Within ML-r2SCAN meta-GGA, Na₂ZnSn₅ [Cc] is found to have an effective mass of electrons along the crystallographic c axis of 0.3 m0.
Li₆Mg₂SnS₆ [R3̄] was studied in ML-r2SCAN meta-GGA, where its effective mass of electrons along the crystallographic c axis equals 0.8 m0.
Within ML-r2SCAN meta-GGA, K₃LiGe₃O₈ [R3̄m] is found to have an effective mass of electrons along the crystallographic c axis of 0.5 m0.
TaSbAsPO₁₀ [P2₁/c] was studied in ML-r2SCAN+U, where its effective mass of electrons along the crystallographic c axis equals 0.8 m0.
Within ML-r2SCAN meta-GGA, BiGe₃O₆ [Cmmm] is found to have an effective mass of electrons along the crystallographic c axis of 0.9 m0.
Cs₂ErInBr₄Cl₂ [P2₁/c] was studied in ML-r2SCAN+rVV10, where its effective mass of electrons along the crystallographic c axis equals 0.8 m0.
Cs₂TlP [Imm2] was studied in ML-r2SCAN+rVV10, where its effective mass of electrons along the crystallographic c axis equals 1.0 m0.
Within ML-r2SCAN meta-GGA, MgCoPH₂ [Cmcm] is found to have an effective mass of electrons along the crystallographic c axis of 0.5 m0.
Within ML-r2SCAN meta-GGA, ordered Zn₀.₅Cd₀.₅S [P3m1] is found to have an effective mass of electrons along the crystallographic c axis of 0.19 m0.
CsTl₂PbCl₅ [Immm] was studied in ML-r2SCAN+rVV10, where its effective mass of electrons along the crystallographic c axis equals 1.4 m0.
Within ML-r2SCAN meta-GGA, BaMgPF [P4/nmm] is found to have an effective mass of electrons along the crystallographic c axis of 1.4 m0.
Rb2HgI4 [P21/m] was studied in ML-r2SCAN+rVV10, where its effective mass of electrons along the crystallographic c axis equals 0.5 m0.
Within ML-r2SCAN meta-GGA, BaCa2AgF8 [P-1] is found to have an effective mass of electrons along the crystallographic c axis of 11 m0.
CrBaF₄ [Pmn2₁] was studied in ML-r2SCAN+U, where its effective mass of electrons along the crystallographic c axis equals 4 m0.
Within ML-r2SCAN meta-GGA, neodymium phosphate [I4₁/a] is found to have an effective mass of electrons along the crystallographic c axis of 8 m0.
Within ML-r2SCAN meta-GGA, K₄Na₆Hg₅Br₈Cl₁₂ [C2] is found to have an effective mass of electrons along the crystallographic c axis of 0.6 m0.
KGaTe₂ [I4̄2d] was studied in ML-r2SCAN meta-GGA, where its effective mass of electrons along the crystallographic c axis equals 0.4 m0.
CsNaPdSb2 [Cmcm] was studied in ML-r2SCAN+rVV10, where its effective mass of electrons along the crystallographic c axis equals 0.6 m0.
Cs₃Zr₃MnPd₂F₂₁ [P4/mmm] was studied in ML-r2SCAN+U, where its effective mass of electrons along the crystallographic c axis equals 9 m0.
tantalum oxytrifluoride [Immm] was studied in ML-r2SCAN+rVV10, where its effective mass of electrons along the crystallographic c axis equals 0.8 m0.
Within ML-r2SCAN meta-GGA, Na₉Li₃Y₄V₈O₃₂ [P2₁/c] is found to have an effective mass of electrons along the crystallographic c axis of 8 m0.
MgRe₂O₅ [Cmcm] was studied in ML-r2SCAN+U, where its effective mass of electrons along the crystallographic c axis equals 1.7 m0.
Within ML-r2SCAN+rVV10, C₈H₁₂CaN₂O₈ [P2₁/c] is found to have an effective mass of electrons along the crystallographic c axis of 5 m0.
Zr₂SiO₆ [P4₂/mnm] was studied in ML-r2SCAN meta-GGA, where its effective mass of electrons along the crystallographic c axis equals 1.0 m0.